Machine-learning estimates, not calculations

crystal  space group  case  theory  result
CaF2  -  interstitial As atom carrying total charge -1, fluorite-type  ML-estimated r2SCAN  long-range migration barrier 0.65 eV
zinc-blende GaP  F-43m  Ge_Ga-N_P pair  ML-HSE06  binding energy of the pair in charge state +1 -0.13 eV